formula; space group; method; result
Sr₆Pt₂C; No. 14; ML-r2SCAN meta-GGA; ΔEf -0.42 eV per atom
Sc₅Fe₂Ag; No. 140; ML-r2SCAN meta-GGA; free-carrier plasma frequency 1.95 eV